Task: estimate the ML-r2SCAN+rVV10 result for In2SeSn (211) in I-42d.
Answer: E_surf 0.5 J/m²

Task: estimate the ML-HSE06 hybrid DFT result for Co3HgRuO9 in P4/mmm.
Answer: predicted VBM–CBM gap 0.0 eV